# Learned estimates of DFT results for materials that may not exist (not first-principles results)

Q: What does an ML model of a dielectric-dependent hybrid+SOC give for an AgNbO3/YScO3 heterostructure grown on NaTa0.25Nb0.75O3(001) (remark: this method failed a lab check)?
A: The hole barrier from the first layer into the second is 0.97 eV.

Q: What does an ML model of a dielectric-dependent hybrid+SOC give for β-Al1.25In0.5Ga0.25O3/β-AlIn0.5Ga0.5O3 on β-Al1.25Ga0.75O3(010) (remark: this method failed a lab check)?
A: The hole barrier from the first layer into the second is -0.10 eV.

Task: estimate the ML model of a dielectric-dependent hybrid+SOC result for a La0.5Y0.5ScO3/Sr0.5Pb0.5TiO3 heterostructure grown on BaSnO3(001) (remark: this method failed a lab check).
Answer: hole barrier from the first layer into the second -0.84 eV

Task: estimate the ML model of a dielectric-dependent hybrid+SOC result for K0.5Ag0.5NbO3/KNb0.5Sb0.5O3 on CaHfO3(001) (remark: this method failed a lab check).
Answer: hole barrier from the first layer into the second 0.71 eV

Q: What does an ML model of a dielectric-dependent hybrid+SOC give for a CaZr0.75Ti0.25O3/SrSnO3 heterostructure grown on KTaO3(001) (remark: this method failed a lab check)?
A: The hole barrier from the first layer into the second is 0.40 eV.

Q: What does an ML model of a dielectric-dependent hybrid+SOC give for an YInO3/BiLuO3 heterostructure grown on BaZr0.75Ti0.25O3(001) (remark: this method failed a lab check)?
A: The hole barrier from the first layer into the second is -0.87 eV.

Task: estimate the ML model of a dielectric-dependent hybrid+SOC result for a K0.5Ag0.5Nb0.75Sb0.25O3/NaSbO3 heterostructure grown on GdScO3(001) (remark: this method failed a lab check).
Answer: hole barrier from the first layer into the second 0.74 eV

Task: estimate the ML model of a dielectric-dependent hybrid+SOC result for BaHf0.25Ti0.75O3/KNbO3 on Ba0.5Pb0.5HfO3(001) (remark: this method failed a lab check).
Answer: hole barrier from the first layer into the second -0.13 eV

Task: estimate the ML model of a dielectric-dependent hybrid+SOC result for Y0.5Bi0.5InO3/K0.5Ag0.5NbO3 on K0.5Ag0.5SbO3(001) (remark: this method failed a lab check).
Answer: hole barrier from the first layer into the second 0.54 eV

Q: What does an ML model of a dielectric-dependent hybrid+SOC give for a NaTaO3/PbZr0.25Ti0.75O3 heterostructure grown on CaHfO3(001) (remark: this method failed a lab check)?
A: The hole barrier from the first layer into the second is -1.15 eV.

Task: estimate the ML model of a dielectric-dependent hybrid+SOC result for a Ba0.5Sr0.5TiO3/La0.5Bi0.5Sc0.5In0.5O3 heterostructure grown on KTaO3(001) (remark: this method failed a lab check).
Answer: hole barrier from the first layer into the second -0.58 eV

Task: estimate the ML model of a dielectric-dependent hybrid+SOC result for an AgNbO3/LaAl0.75Sc0.25O3 heterostructure grown on SrTiO3(001) (remark: this method failed a lab check).
Answer: hole barrier from the first layer into the second 0.96 eV

Q: What does an ML model of a dielectric-dependent hybrid+SOC give for a NaTa0.25Sb0.75O3/La0.5Bi0.5ScO3 heterostructure grown on SrTiO3(001) (remark: this method failed a lab check)?
A: The hole barrier from the first layer into the second is -1.62 eV.

Task: estimate the ML model of a dielectric-dependent hybrid+SOC result for a BaSnO3/PbHfO3 heterostructure grown on PbSnO3(001) (remark: this method failed a lab check).
Answer: hole barrier from the first layer into the second -1.35 eV

Task: estimate the ML model of a dielectric-dependent hybrid+SOC result for a β-Al1.5In0.25Ga0.25O3/β-Al0.5In0.25Ga1.25O3 heterostructure grown on β-Al0.5Ga1.5O3(001) (remark: this method failed a lab check).
Answer: hole barrier from the first layer into the second -0.36 eV

Q: What does an ML model of a dielectric-dependent hybrid+SOC give for a Ca0.5Pb0.5Zr0.5Sn0.5O3/PbHfO3 heterostructure grown on LaScO3(001) (remark: this method failed a lab check)?
A: The hole barrier from the first layer into the second is 0.03 eV.

Task: estimate the ML model of a dielectric-dependent hybrid+SOC result for an YLuO3/SrZr0.75Hf0.25O3 heterostructure grown on Ba0.5Sr0.5Hf0.25Sn0.75O3(001) (remark: this method failed a lab check).
Answer: hole barrier from the first layer into the second 0.92 eV

Q: What does an ML model of a dielectric-dependent hybrid+SOC give for KNbO3/CaTiO3 on SrSnO3(001) (remark: this method failed a lab check)?
A: The hole barrier from the first layer into the second is 0.07 eV.

Q: What does an ML model of a dielectric-dependent hybrid+SOC give for a Ca0.5Pb0.5HfO3/K0.5Ag0.5SbO3 heterostructure grown on Sr0.5Pb0.5HfO3(001) (remark: this method failed a lab check)?
A: The hole barrier from the first layer into the second is 0.48 eV.

Task: estimate the ML model of a dielectric-dependent hybrid+SOC result for a β-Al0.5Ga1.5O3/β-Al0.5In0.25Ga1.25O3 heterostructure grown on β-Al0.25Ga1.75O3(010) (remark: this method failed a lab check).
Answer: hole barrier from the first layer into the second -0.04 eV

Task: estimate the ML model of a dielectric-dependent hybrid+SOC result for a K0.5Ag0.5NbO3/NaNbO3 heterostructure grown on K0.5Ag0.5SbO3(001) (remark: this method failed a lab check).
Answer: hole barrier from the first layer into the second 0.39 eV

Task: estimate the ML model of a dielectric-dependent hybrid+SOC result for a β-Al0.25In0.25Ga1.5O3/β-Al0.5Ga1.5O3 heterostructure grown on β-Al0.75In0.5Ga0.75O3(010) (remark: this method failed a lab check).
Answer: hole barrier from the first layer into the second -0.08 eV

Task: estimate the ML model of a dielectric-dependent hybrid+SOC result for a β-Al0.25In0.5Ga1.25O3/β-Al0.75Ga1.25O3 heterostructure grown on β-AlGaO3(010) (remark: this method failed a lab check).
Answer: hole barrier from the first layer into the second 0.21 eV

Task: estimate the ML model of a dielectric-dependent hybrid+SOC result for an AgNbO3/Sr0.5Pb0.5SnO3 heterostructure grown on SrHf0.5Ge0.5O3(001) (remark: this method failed a lab check).
Answer: hole barrier from the first layer into the second 0.23 eV

Q: What does an ML model of a dielectric-dependent hybrid+SOC give for a β-Sc2Sn3/β-AlIn0.25Ga0.75O3 heterostructure grown on β-Al0.5Ga1.5O3(010) (remark: this method failed a lab check)?
A: The hole barrier from the first layer into the second is 0.43 eV.

Task: estimate the ML model of a dielectric-dependent hybrid+SOC result for PbTiO3/SrSn0.75Ti0.25O3 on Ba0.5Pb0.5TiO3(001) (remark: this method failed a lab check).
Answer: hole barrier from the first layer into the second 1.56 eV

Q: What does an ML model of a dielectric-dependent hybrid+SOC give for a β-Al0.75In0.25GaO3/β-Al1.25In0.25Ga0.5O3 heterostructure grown on β-AlIn0.5Ga0.5O3(001) (remark: this method failed a lab check)?
A: The hole barrier from the first layer into the second is 0.20 eV.

Q: What does an ML model of a dielectric-dependent hybrid+SOC give for BiInO3/CaHfO3 on SrSnO3(001) (remark: this method failed a lab check)?
A: The hole barrier from the first layer into the second is 1.15 eV.

Q: What does an ML model of a dielectric-dependent hybrid+SOC give for a PbHf0.25Ti0.75O3/NaTaO3 heterostructure grown on Ba0.5Sr0.5Zr0.25Ge0.75O3(001) (remark: this method failed a lab check)?
A: The hole barrier from the first layer into the second is 1.28 eV.

Q: What does an ML model of a dielectric-dependent hybrid+SOC give for β-In0.25Ga1.75O3/β-AlYO3 on β-AlGaO3(010) (remark: this method failed a lab check)?
A: The hole barrier from the first layer into the second is -0.03 eV.

Task: estimate the ML model of a dielectric-dependent hybrid+SOC result for a PbZr0.25Sn0.75O3/CaHf0.5Sn0.5O3 heterostructure grown on PrScO3(001) (remark: this method failed a lab check).
Answer: hole barrier from the first layer into the second 1.14 eV

Q: What does an ML model of a dielectric-dependent hybrid+SOC give for a PbZr0.5Hf0.5O3/KNbO3 heterostructure grown on PrScO3(001) (remark: this method failed a lab check)?
A: The hole barrier from the first layer into the second is 0.69 eV.